Predictions of a model fitted to DFT for real and hypothetical materials (not first-principles results):

At the ML-DFT (r2SCAN) level, Ag with Br in solid solution (900 K) shows a free energy of segregation to grain boundaries of -0.5 eV.
According to ML-r2SCAN+rVV10, K (110) on NiGe (210) (remark: this method failed a lab check) has a work of separation of 1.2 J/m².
At the ML-DFT (r2SCAN) level, orthorhombic cesium cobalt palladium fluoride CsCoPdF6(011) [#74] shows a surface energy of 0.4 J/m2.
According to ML-hybrid DFT (HSE06), a H vacancy defect (VH) in triclinic K2NaCa2H18Ir3Pb [#1] (remark: further charges may be stable) has a transition level above valence band (0/-1) of 2.8 eV.
At the ML-r2SCAN+rVV10 level, the Ra_Sc + Sc_Ra antisite pair in orthorhombic radium scandium selenide RaSc2Se4 [#62] (charge: 0) shows an energy to exchange two nearby atoms of 3.1 eV.
At the ML-DFT (r2SCAN) level, monoclinic strontium magnesium indium oxide SrMg8In4O15 [#15] (remark: without LO-TO splitting) shows a top optical phonon of 655 cm-1.
At the ML-r2SCAN+rVV10 with HSE06 band edges level, the cubic Au (110)/orthorhombic KNbO3 (010) interface (remark: this method failed a lab check) shows an electron barrier of 0.1 eV.
According to ML-r2SCAN+rVV10 with HSE06 band edges, Rh (111) on Zr-terminated CaZrO3 (010) has an electron barrier of 2.7 eV.
According to ML-r2SCAN with hybrid band edges, an amorphous Tm0.6Ba0.4O1.11N0.12/Si gate stack (remark: a learned potential made the glass; this method failed a lab check; 4f levels left out) has an electron barrier of 1.2 eV.
At the ML-DFT (r2SCAN) level, triclinic GaNb3(VO4)6 [#1] shows a mean electron mass of 1.8 m_e.
At the ML model of a learned potential level, amorphous As34Ga10Sb16Se40 shows a density of 4.9 g/cm³.
According to ML-DFT (r2SCAN), CsClO4 [I41/amd] has a mean electron mass of 0.6 m_e.
At the ML-DFT (r2SCAN) level, a neutral Mo vacancy defect (VMo) in hexagonal molybdenum silicide Mo2Si [#189] (Mo-rich growth conditions) shows a defect formation energy of 1.3 eV.
According to ML-DFT (r2SCAN), monoclinic SrLa3Ag2 intermetallic [#12] has a predicted band gap of 0.0 eV.
According to ML-DFT (r2SCAN), a neutral Al vacancy defect (VAl) in orthorhombic LaZn7Al5 intermetallic [#44] (Al-rich growth conditions) has a defect formation energy of 0.3 eV.
At the ML-DFT (r2SCAN) level, monoclinic magnesium rhodium phosphide MgRhP [#8] shows a shear modulus of 52 GPa.